ML estimates for real and hypothetical materials

compound & symmetry & method & m$_{e}$* [m₀] \\
\hline
BaSr$_{3}$Ti$_{4}$O$_{12}$ & #160 & ML-r2SCAN+rVV10 & 1.07 \\
Ga$_{2}$SnCl$_{8}$ & #12 & ML-r2SCAN+rVV10 & 1.11 \\
Ba$_{2}$Y$_{2}$CoW$_{2}$O$_{12}$ & #2 & ML-r2SCAN+U & 3.6 \\
C$_{10}$H$_{17}$N$_{3}$O$_{4}$ & #4 & ML-r2SCAN+rVV10 & 9.1 \\